Learned estimates of DFT results for real and hypothetical materials

With ML-r²SCAN+rVV10, we obtain for NpRb₂I₂Br₄ [C2/m, No. 12] an effective mass of electrons of 14.6 m_0. Calculations on monolayer WSSe (Se side down) on TiN(100) with ML-r²SCAN+rVV10 with HSE06 band edges (remark: this method failed a lab check) yield a barrier height ΦBn of 0.27 eV. Calculations on Co₁₅Te₂Sn [P1, No. 1] with ML-r²SCAN yield a B0 of 100 GPa. With ML-r²SCAN+rVV10 with HSE06 band edges, we obtain for the interface between Co(0001) and rutile-type ZnF₂(110) a barrier height ΦBn of 1.70 eV. With ML-r²SCAN+D3, we obtain for AsS glass (atomic ratio As:S = 11:89) (remark: a learned potential made the glass) an estimated gap without tail states of 2.38 eV. Calculations on AlTeSe glass (atomic ratio Al:Te:Se = 24:36:40) with ML-r²SCAN+rVV10 (remark: a learned potential made the glass) yield a formation energy relative to the pure elements of -0.39 eV atom⁻¹. With ML-DD-RSH-CAM, we obtain for a Te_{K} center in K₃SbTe₃ [P2₁3, No. 198] (remark: further charges may be stable) a (+1/0) level relative to the valence band maximum of 1.23 eV. With ML-DD-RSH-CAM, we obtain for a K_{Ba} center in ordered Ba₀.₂₅Sr₀.₇₅NaN [R32, No. 155] (remark: further charges may be stable) a (0/−1) level relative to the valence band maximum of 0.88 eV. With an ML model of an optimally tuned hybrid with spin-orbit coupling, we obtain for InCd₂CuS₄ [I4̄2m, No. 121] an estimated energy gap of 1.65 eV. Calculations on Al₃Cu₃Zr₂ [Pmmm, No. 47] with ML-r²SCAN yield an estimated energy gap of 0.00 eV. Calculations on Ta₁₆.₂Si₁₅.₆O₆₁.₄N₆.₈ glass with ML-r²SCAN (remark: a learned potential made the glass) yield an estimated energy gap including band tails of 3.07 eV. Calculations on HfCu₂F₈ [I222, No. 23] with ML-r²SCAN yield a B0 of 57 GPa. With ML-r²SCAN, we obtain for PbZn₃Ti₂MgLi₃ (110) [I4mm, No. 107] an E_surf of 1.01 J/m^2. With ML-r²SCAN+rVV10 with HSE06 band edges, we obtain for trigonal Si₃N₄(101̄0) on a trigonal La₂O₃(0001) substrate, coincidence cell 2 a VBO (Si₃N₄ − La₂O₃) of 1.18 eV. Calculations on molybdenum containing dissolved ruthenium at 450 kelvin with ML-r²SCAN yield a Gibbs free energy of grain boundary segregation of -0.99 eV. With ML-r²SCAN+rVV10, we obtain for a pair of Ca_Se and Se_Ca antisite defects in Pd₃CaSe₄ [Pm3̄n, No. 223] (charge: 0) a defect formation energy E_form of a closely spaced antisite pair of 3.55 eV.